Estimates, from a fitted model

Table. ML-estimated elastic stiffness constant C44 [GPa].
Fe0.69Pd0.31: 89
Bi0.08Ti0.92: 58
Cs3Ba5Pd2F21: 13.1
Tb2Al9NiGe2: 50
K2SBr6 (No. 225): 9.6
Mg0.2Sn0.8: 16.3
Hf0.88Y0.12O1.909: 70
Zr(TeO4)2: 100
Cd2Sn (No. 225): 16.0
FeNbNi: 95
Fe0.57Ni0.43: 98
K3FeCl5 (I4/mcm): 8.2
LiHfV: 30.2
LaCo2B2C: 63
Cs2NaGaF6: 17.6
TbSnTe: 33.1
HoTaIr (No. 229): 59
Al0.4In0.4Co6.32W0.88: 130
Ti0.95Nb0.05C0.91: 180